Estimated by a model fitted to DFT

According to estimated HSE06, Si on Ce's site next to a vacancy of Ce in ceria (CeO2) in Fm-3m has a pairing energy (positive means attraction) for Fermi energy at mid-gap of 0.94 eV.
At the surrogate HSE06 level, a Ga–Te defect pair (Ga_Ge–Te_Ge) in germanium shows a pairing energy (positive means attraction) for Fermi energy at the conduction band edge of 0.83 eV.
At the surrogate HSE06 level, an O–O defect pair (Oᵢ–Oᵢ) in gallium(III) phosphide shows a pairing energy (positive means attraction) for neutral pair from neutral constituents of 0.47 eV.
According to ML-HSE06, an Ag–Fe defect pair (Ag_Zn–Fe_Zn) in zinc(II) oxide has a pairing energy (positive means attraction) for (Ag_Zn–Fe_Zn)⁻ formed from Ag_Zn⁻ + Fe_Zn⁰ of 0.12 eV.
At the ML-predicted HSE06 level, a Mg–Mg defect pair (Mg_Al–Mg_Al) in sapphire (aluminum oxide) shows a pairing energy (positive means attraction) for (Mg_Al–Mg_Al)⁺ formed from Mg_Al⁰ + Mg_Al⁺ of 0.51 eV.
At the ML-predicted HSE06 level, a B–Cl defect pair (B_Ga–Clᵢ) in gallium(III) arsenide shows a pairing energy (positive means attraction) for (B_Ga–Clᵢ)⁺ formed from B_Ga⁰ + Clᵢ⁺ of 0.42 eV.
According to ML-predicted HSE06, a Mg–Si defect pair (Mg_Ga–Si_Sb) in gallium antimonide has a pairing energy (positive means attraction) for (Mg_Ga–Si_Sb)⁻ formed from Mg_Ga⁻ + Si_Sb⁻ + h⁺ of -0.04 eV.
At the surrogate HSE06 level, a Co–Cu defect pair (Co_Si–Cuᵢ) in 3C-silicon carbide shows a pairing energy (positive means attraction) for Fermi energy at the conduction band edge of 1.25 eV.
According to estimated HSE06, a C–Na defect pair (C_Si–Na_Si) in silicon has a pairing energy (positive means attraction) for (C_Si–Na_Si)⁰ formed from C_Si⁰ + Na_Si⁰ of 1.18 eV.
At the surrogate HSE06 level, an As–F defect pair (As_N–Fᵢ) in gallium(III) nitride shows a pairing energy (positive means attraction) for (As_N–Fᵢ)²⁺ formed from As_N⁺ + Fᵢ⁺ of 1.42 eV.
According to estimated HSE06, C on N's site next to Zn on Al's site in wurtzite AlN in P63mc has a pairing energy (positive means attraction) for Fermi energy at the conduction band edge of -0.71 eV.
According to surrogate HSE06, a Bi-vacancy complex (Bi_C–V_C) in cubic diamond (carbon) has a pairing energy (positive means attraction) for (Bi_C–V_C)⁰ formed from Bi_C⁺ + V_C⁻ of 10.12 eV.
At the estimated HSE06 level, Y on La's site next to interstitial Co in hexagonal La2O3 in P-3m1 shows a pairing energy (positive means attraction) for Fermi energy at the conduction band edge of 0.09 eV.
According to ML-estimated HSE06, a vacancy of S next to interstitial Cl in 2H-MoS2 in P63/mmc has a pairing energy (positive means attraction) for neutral pair from neutral constituents of 2.13 eV.
At the ML-estimated HSE06 level, a Ga–Sc defect pair (Ga_Zr–Sc_Hf) in ordered Hf₀.₅Zr₀.₅O₂ in Pc (ordered arrangement of the alloy atoms) shows a pairing energy (positive means attraction) for (Ga_Zr–Sc_Hf)²⁻ formed from Ga_Zr⁻ + Sc_Hf⁻ of -0.07 eV.
According to ML-HSE06, a Nb–vacancy defect pair (Nb_B–V_B) in zinc-blende boron nitride has a pairing energy (positive means attraction) for Fermi energy at the valence band edge of 1.27 eV.